Estimates, from a fitted model

ML-estimated atomic volume Ω [Å³]
Mg₂InN₂Cl: 15.5
Zn2Si0.2Ge0.8O4: 13.1
BiTc₃: 16.9
Sc3MnO7: 10.9
Y3TlF10: 13.9
SnMnTe₃: 30
monoclinic TmCuIr₂O₈ (space group P2/c, no. 13): 11.3
CuSi5O6Br3H5: 16.9